# Predictions of a model fitted to DFT for known or invented materials

Task: estimate the ML-r²SCAN with HSE06 band edges result for Se vacancy in Sr3PbSeS3 [Pm-3m] (in the growth that favours it most) (remark: further charges may be stable).
Answer: E_form (EF at midgap) 1.09 eV

Task: estimate the ML-r²SCAN result for amorphous Sb84Al12Ta4 oxide (remark: a learned potential made the glass).
Answer: form. energy -1.95 eV atom⁻¹

Q: What does ML-r²SCAN+rVV10 give for Pnma YF3(010) on P63/mmc WSe2(0001) (remark: this method failed a lab check)?
A: The W_sep is 0.27 J m⁻².

Q: What does ML-r²SCAN give for orthorhombic SrTaN2 [Pnma, no. 62]?
A: The shear modulus is 76 GPa.

Task: estimate the ML-r²SCAN result for the (001) surface plane of orthorhombic Ra2AlSbS2 [Pnma, no. 62].
Answer: ionization energy 2.94 eV

Q: What does ML-PBEsol give for monoclinic Hf3O4H4 [P2/c, no. 13]?
A: The bulk elastic modulus is 190 GPa.

Task: estimate the ML-r²SCAN+rVV10 with HSE06 band edges result for the single-layer WSe2/Ti(10-10) interface (remark: this method failed a lab check).
Answer: n-type Schottky barrier 0.81 eV

Q: What does ML-r²SCAN+rVV10 give for the (10-10) surface of Zr(SO3)2 [P-3]?
A: The ionization energy is 7.55 eV.